Properties predicted by machine learning for known or invented materials (not calculations)

the single-layer α-In2Se3 (tetrahedral In down)/Rh(100) interface was studied in ML-r²SCAN+rVV10, where its W_ad (unrelaxed) equals 3.16 J/m2. a-HfO2-SiO2-ZrO2 (33 mol% SiO2 and 6 mol% ZrO2, balance HfO2) was studied in ML-r²SCAN+rVV10 (remark: a learned potential made the glass), where its energy of formation ΔE_f equals -3.44 eV atom⁻¹. Within ML-r²SCAN with HSE06 band edges, the HfGe/GaN(000-1) contact (remark: this method failed a lab check) is found to have a Schottky barrier Φ_n of 0.67 eV. Within ML-r²SCAN, Ca3Zr3CuHg (space group Pmmm) is found to have a formation enthalpy of -0.07 eV atom⁻¹. Within ML-r²SCAN+U, Cu3Ta7O19 (space group P2_1/c) is found to have a predicted band gap of 1.66 eV. Within ML-r²SCAN+rVV10, a-HfO2-Ta2O5-Nb2O5-Al2O3 (17.4 mol% Ta2O5, 8.4 mol% Nb2O5 and 3.2 mol% Al2O3, balance HfO2) (remark: a learned potential made the glass) is found to have a density of 8.03 g/cm³. Y3Si6CN2 (space group Cm) was studied in ML-r²SCAN, where its shear modulus G equals 75 GPa. Within ML-r²SCAN+rVV10, DyPH6BrO6 (space group Pccm) (at T = 300 K) is found to have an isotope-pure lattice thermal conductivity (LTC) of 1.49 W m⁻¹ K⁻¹. Within ML-r²SCAN, the (30-31) surface of YMn3La2 (space group P6/mmm) is found to have a surface formation energy of 1.00 J/m2. Within ML-r²SCAN+rVV10 with HSE06 band edges, the point defect Sn(In) in ZnIn2SnAs4 (space group I-42m) (Δμ at the growth limit of lowest defect ΔH_f) (remark: further charges may be stable) is found to have a formation energy for E_F in the middle of the band gap of -0.19 eV. Within ML-r²SCAN, a (11-2)-oriented surface of Y5Ru2O12 (space group C2/m) (from the bulk band edges) is found to have an ionisation energy of 5.42 eV. Within ML-r²SCAN+rVV10, a-Hf0.69Pb0.28Si0.03O0.84N0.59 (remark: a learned potential made the glass) is found to have an elastic modulus (E) of 109 GPa.